Output of a DFT surrogate for known or invented materials (not calculations)

crystal & space group & system & method & result \\
\hline
LaZn2Pd3 & P6/mmm & - & ML-DFT-r2SCAN & reflectance at 450 nm 52.0 % \\
AgAlSiS$_{4}$ & #82 & Rh$_{\mathrm{S}}$ center & ML-r²SCAN+rVV10, against HSE06's band edges & deepest defect transition level, from the nearer of the VBM and CBM 1.55 eV \\
AlWO$_{5}$ & #14 & - & ML-r²SCAN+rVV10 & cohesive energy 6.31 eV/atom \\
C$_{10}$H$_{7}$N$_{3}$O & #2 & - & ML-r²SCAN+rVV10 & c-axis electron effective mass 3.6 m_0 \\
Mn$_{3}$Sn$_{5}$As$_{4}$Se$_{16}$ & #12 & - & ML-r²SCAN+rVV10 & maximum phonon wavenumber 249 cm-1 \\
Rb$_{7}$Cd$_{3}$I$_{13}$ & #140 & - & ML-r²SCAN with spin–orbit coupling & valence-band spin-splitting constant 0.0000 eV Å \\
EuCuIn$_{4}$ & #63 & - & ML-DFT-r2SCAN & reflectance at 450 nm 67.7 % \\
(101)-oriented AgCa$_{2}$InTe$_{4}$ surface & #121 & - & ML-r²SCAN+rVV10 & mean in-plane tensile surface stress 0.18 N/m \\
Rb$_{2}$ZnSnSe$_{4}$ & #2 & - & ML-r²SCAN+rVV10 & spacing of the two lowest CBs 0.57 eV \\
KSc$_{2}$AgS$_{3}$O & #146 & - & ML-r²SCAN+rVV10 & zero-point energy 39.9 meV/atom \\
Mg$_{2}$O(SrS$_{2}$) & #123 & - & ML-r²SCAN+rVV10 & cohesive energy 4.64 eV/atom \\
LiCd(CO$_{3}$)(OH) & #31 & - & ML-DFT-r2SCAN & maximum longitudinal piezoelectric voltage coefficient 152 mV m/N \\